# Learned estimates of DFT results for real and hypothetical materials

Calculations on P4/mmm CoPt(001) on I-42m Zr3GeO8(001) with ML-r2SCAN+rVV10 with HSE06 band edges (remark: this method failed a lab check) yield an electron barrier of 1.5 eV.

Calculations on LaB6 (111) [Pm-3m] deposited on HfSiO4 (101) [I4_1/amd] with ML-r2SCAN+rVV10 with HSE06 band edges (remark: this method failed a lab check) yield an electron barrier of 3.1 eV.

With ML-r2SCAN+rVV10 with HSE06 band edges, we obtain for Fm-3m Ag(110) on P-1 In4Sn3O12(001) (remark: this method failed a lab check) an electron barrier of -0.2 eV.

Calculations on HfB2 (10-11) [P6/mmm] deposited on CaCd2Sb2 (0001) [P-3m1] with ML-r2SCAN+rVV10 with HSE06 band edges (remark: this method failed a lab check) yield an electron barrier of 0.4 eV.

With ML-r2SCAN+rVV10 with HSE06 band edges, we obtain for Pt2Ge3 (001) [Pnma] deposited on BeO (100) [Fm-3m] (remark: this method failed a lab check) an electron barrier of 5.1 eV.

Calculations on TiSi2 (010) [Fddd] deposited on SrBi2Ta2O9 (100) [Cmc2_1] with ML-r2SCAN+rVV10 with HSE06 band edges (remark: this method failed a lab check) yield an electron barrier of 0.7 eV.

Calculations on Ta2N (10-10) [P-31m] deposited on BN (110) [F-43m] with ML-r2SCAN+rVV10 with HSE06 band edges (remark: this method failed a lab check) yield an electron barrier of 3.2 eV.

Calculations on TiSi2 (010) [Fddd] deposited on CuAlO2 (10-10) [P6_3/mmc] with ML-r2SCAN+rVV10 with HSE06 band edges (remark: this method failed a lab check) yield an electron barrier of 1.4 eV.

With ML-r2SCAN+rVV10 with HSE06 band edges, we obtain for K (110) [Im-3m] deposited on La4O4Se3 (110) [Amm2] (remark: this method failed a lab check) an electron barrier of 0.2 eV.

Calculations on ThTe (110) [Pm-3m] deposited on SnO2 (100) [P4_2/mnm], coincidence cell 2 with ML-r2SCAN+rVV10 with HSE06 band edges (remark: this method failed a lab check) yield an electron barrier of -0.7 eV.

With ML-r2SCAN+rVV10 with HSE06 band edges, we obtain for NiMnSb (110) [F-43m] deposited on SrSnO3 (010) [Pnma] (remark: this method failed a lab check) an electron barrier of 0.6 eV.

With ML-r2SCAN+rVV10 with HSE06 band edges, we obtain for Er (10-11) [P6_3/mmc] deposited on CdP2 (100) [Pna2_1] (remark: this method failed a lab check; 4f levels left out) an electron barrier of 0.8 eV.

Calculations on I4/mmm MoSi2(001) on I41/amd CaCrO4(101) with ML-r2SCAN+rVV10 with HSE06 band edges (remark: this method failed a lab check) yield an electron barrier of 0.2 eV.

Calculations on Pd2Ge (10-10) [P-62m] deposited on BiScO3 (010) [Cc] with ML-r2SCAN+rVV10 with HSE06 band edges (remark: this method failed a lab check) yield an electron barrier of 0.9 eV.

Calculations on ScTe (10-10) [P6_3/mmc] deposited on CdP2 (110) [Pna2_1] with ML-r2SCAN+rVV10 with HSE06 band edges (remark: this method failed a lab check) yield an electron barrier of 0.9 eV.

Calculations on PrB6 (111) [Pm-3m] deposited on GeO2 (101) [P4_2/mnm] with ML-r2SCAN+rVV10 with HSE06 band edges (remark: this method failed a lab check; 4f levels left out) yield an electron barrier of 0.4 eV.

Calculations on Ti5Si3 (0001) [P6_3/mcm] deposited on CsAgO (110) [I4/m] with ML-r2SCAN+rVV10 with HSE06 band edges (remark: this method failed a lab check) yield an electron barrier of 0.4 eV.

Calculations on Fm-3m Cu(100) on Pnma GeSe(100) with ML-r2SCAN+rVV10 with HSE06 band edges (remark: this method failed a lab check) yield an electron barrier of 0.5 eV.

With ML-r2SCAN+rVV10 with HSE06 band edges, we obtain for TaC (100) [Fm-3m] deposited on CuGaSe2 (101) [I-42d] (remark: this method failed a lab check) an electron barrier of 0.5 eV.

With ML-r2SCAN+rVV10 with HSE06 band edges, we obtain for Ag (110) [Fm-3m] deposited on GeF2 (011) [P2_12_12_1] (remark: this method failed a lab check) an electron barrier of 2.0 eV.

Calculations on MnBi (10-10) [P6_3/mmc] deposited on ScPtSb (110) [F-43m] with ML-r2SCAN+rVV10 with HSE06 band edges (remark: this method failed a lab check) yield an electron barrier of 0.9 eV.

Calculations on Im-3m Nb(110) on Cmc21 K2Se3(100), fit 2 with ML-r2SCAN+rVV10 with HSE06 band edges (remark: this method failed a lab check) yield an electron barrier of 0.9 eV.

Calculations on PtSi (101) [Pnma] deposited on ZrGeO4 (112) [I4_1/a] with ML-r2SCAN+rVV10 with HSE06 band edges (remark: this method failed a lab check) yield an electron barrier of 2.3 eV.

Calculations on MnPd (110) [P4/mmm] deposited on La2Pd2O5 (110) [P4_2/m] with ML-r2SCAN+rVV10 with HSE06 band edges (remark: this method failed a lab check) yield an electron barrier of 0.7 eV.